Pt3Sn(111) in contact with BN(110) (zinc blende structure) | ML-r²SCAN+rVV10 with HSE06 band edges | φBn: 2.84 eV
Cd(0001) in contact with GeO2(100) (rutile structure) | ML-r²SCAN+rVV10 with HSE06 band edges | φBn: -0.32 eV
Cr(110) in contact with LiCl(001) (rock salt type) | ML-r²SCAN+rVV10 with HSE06 band edges | φBn: 2.98 eV
Co(0001) in contact with HfO2(001) (baddeleyite structure) | ML-r²SCAN+rVV10 with HSE06 band edges | φBn: 1.80 eV